To the reader: each result here is what a machine-learned model estimates the named functional would give, not a calculation or measurement. Some random noise has been added.

For reference, the ML-predicted hybrid DFT (HSE06) E$_b$ (neutral defects, positive if bound) for ruthenium in an interstitial position neighboring chlorine in an interstitial position in 2H-Se$_2$W (P6$_3$/mmc, hexagonal) is 1.3 eV.
In the case of a pair made of manganese in an interstitial position and tellurium on the oxygen site in rutile germanium dioxide, the association energy (neutral defects, energy released on pairing) from ML-predicted hybrid DFT (HSE06) is about -0.8 eV.
We consider silicon on the arsenic site adjacent to fluorine on the arsenic site in B3 AlAs, for which the ML-predicted hybrid DFT (HSE06) binding energy of the complex (neutral pair from neutral constituents, positive means attraction) is 2.17 eV.
For the Pt–Bi complex (Pt(i)–Bi(O)) in theta-Al2O3, the Eb (energy released on pairing) for neutral pair from neutral constituents expected from ML-predicted hybrid DFT (HSE06) is 3.9 eV.
For the pair binding energy for neutral pair from neutral constituents (isolated defects minus complex) of the Cu-Hf pair (Cu(Mg)–Hf(i)) in MgO (Fm-3m, cubic), ML-predicted hybrid DFT (HSE06) yields 8.8 eV.
For a Ni–Si defect pair (NiB–SiB) in c-boron nitride, the binding energy of the complex for neutral defects (energy cost of separating the pair) at the ML-predicted hybrid DFT (HSE06) level of theory is about 0.68 eV.
Evaluating the binding energy (positive if they attract) (between neutral defects) for B on Ca's site next to interstitial Pt in CaF2 (Fm-3m) with ML-predicted hybrid DFT (HSE06) gives 3.3 eV.
For a system consisting of the Pd_W substitutional defect and one La atom in place of a host W atom in adjacent positions in the single-layer WS2 lattice (remark: all defects neutral), the ML-predicted hybrid DFT (HSE06) pairwise binding energy is 1.2 eV.
The predicted binding energy (positive if they attract) (between neutral defects) for carbon substituting for oxygen neighboring phosphorus substituting for germanium in rutile GeO2 (No. 136), using ML-predicted hybrid DFT (HSE06), is 2.0 eV.
The ML-predicted hybrid DFT (HSE06) functional places the binding energy (positive if they attract) (between neutral defects) for a H–Pt defect pair (H_O–Ptᵢ) in cubic scandium oxide (Ia-3) at about 4.8 eV.
Applied to Cr_{i}-Bi_{Zn} in wurtzite zinc(II) oxide, ML-predicted hybrid DFT (HSE06) gives the binding energy (positive if they attract) (between neutral defects) as 0.43 eV.
The entry for the first-neighbour pair formed by the Sr_W substitutional defect and a vacancy on the Se sublattice in single-layer WSe2 records the ML-predicted hybrid DFT (HSE06) neutral-pair binding energy as 1.4 eV.
The ML-predicted hybrid DFT (HSE06) data give the pair binding energy (positive means attraction) for neutral pair from neutral constituents for the complex formed by interstitial C and Ca at the In position in InP as 1.3 eV.
If you need the binding energy for neutral pair from neutral constituents (energy cost of separating the pair) for a pair made of Li in an interstitial position and a substitutional vanadium impurity at the Ga site in IGZO (InGaZnO4) (P2/m, compositionally ordered alloy), ML-predicted hybrid DFT (HSE06) gives 0.3 eV.
Question: For a chromium–lithium defect pair (Cr_i–Li_i) in ordered Hf0.5Zr0.5O2 (Pc, #7, ordered arrangement of the alloy atoms), what is the E_bind for neutral defects (isolated defects minus complex) in ML-predicted hybrid DFT (HSE06)? Answer: about 1.05 eV.
